Surrogate-model predictions

With estimated r2SCAN+rVV10, we obtain for bcc K(100) on top of cubic BeSe(110) (remark: this method failed a lab check: work of separation) an ideal work of separation (W_sep) of 0.6 J/m^2.
With estimated r2SCAN+rVV10, we obtain for tetragonal Nb3Si2(100) on top of cubic RuSi(110) (remark: this method failed a lab check: work of separation) an ideal work of separation (W_sep) of 4.4 J/m^2.